Predictions of a model fitted to DFT for possibly hypothetical materials (not first-principles results):

| compound | functional | remark | Schottky barrier to the conduction band [eV] |
|---|---|---|---|
| C2/m CoGe(110) on P-3m1 Ag2BaS2(0001) | ML-r2SCAN+rVV10 with HSE06 band edges | this method failed a lab check | 0.6 |
| MgPd(110)/Sr2PdO3(001) stack | ML-r2SCAN+rVV10 with HSE06 band edges | this method failed a lab check | 0.5 |
| LaH2(110)/InGaN2(010) [wurtzite (10-10)] stack | ML-r2SCAN+rVV10 with HSE06 band edges | this method failed a lab check | -0.1 |
| tetragonal YSi2(001)/TiO2(100) (P42/mnm) stack, fit 3 | ML-r2SCAN+rVV10 with HSE06 band edges | this method failed a lab check | 0.5 |